Estimates, from a fitted model

For each compound: ML-estimated band gap energy [electronvolts]; ML-estimated total thermal conductivity [W m⁻¹ K⁻¹]; ML-estimated Debye θ [K]
WSe$_{1.8032}$O$_{0.1568}$Te$_{0.02}$, 1.4, 13.6, 220
K3As3(AuO6)2, 2.5, 2.36, 250
MgTlZn$_{4}$AgSe$_{7}$, 1.8, 0.86, 220
BaYSi$_{3.55}$Sn$_{0.45}$N$_{7}$, 4.4, 4.62, 610
YbSe$_{2}$SiBrO$_{7}$, 3.4, 2.43, 310
Na$_{5}$Ga$_{3}$Se$_{7}$, 2.8, 1.24, 200
Ca$_{3}$Si$_{0.86}$Ge$_{0.14}$O, 0.8, 1.49, 460
O$_{0.01}$N$_{0.99}$H$_{4}$FeBr$_{3}$, 3.1, 1.49, 210
Ag2S1.8Se2.2SnZn, 1.6, 0.61, 200
Cr$_{0.9}$W$_{0.1}$C$_{6}$O$_{6}$ (Pnma), 3.2, 5.3, 320
Zn$_{1.85}$Mg$_{0.15}$PN$_{3}$, 3.8, 8.4, 630
Ba$_{2}$NCl, 2.0, 1.29, 200
BiFe3(BO3)4, 2.4, 4.88, 500
KNbPClO$_{5}$, 3.6, 2.17, 320
Si$_{0.06}$Sn$_{0.94}$Se (Fm-3m), 0.51, 1.45, 200
NdCuSeO, 2.7, 2.22, 270
CsZnPS$_{4}$ (I-4), 3.7, 1.21, 200
CsBa$_{0.98}$Tm$_{0.02}$Br$_{1.8}$Cl$_{1.2}$, 6.7, 0.66, 160
Hg$_{1.2}$Na$_{1.8}$O$_{4}$, 2.7, 1.79, 240
Ba$_{2}$GdInS$_{5}$, 2.9, 0.99, 250
Li2NaTlCl6, 3.4, 0.87, 200
Sr$_{5}$Nb$_{4}$S$_{0.1}$O$_{14.9}$, 3.9, 1.51, 430
Cs$_{0.2}$K$_{0.8}$LaTe$_{2}$, 2.5, 1.34, 160
LiSi$_{3}$, 0.9, 9.0, 540